the (21-34) Li$_3$AgF$_6$ surface (R-3, no. 148) was studied in ML-r2SCAN meta-GGA, where its surface energy γ equals 0.44 J/m².
LaOsH$_9$ (P6$_3$/mmc, no. 194) was studied in ML-r2SCAN meta-GGA, where its effective mass of a hole (m*$_h$) equals 1.27 m0.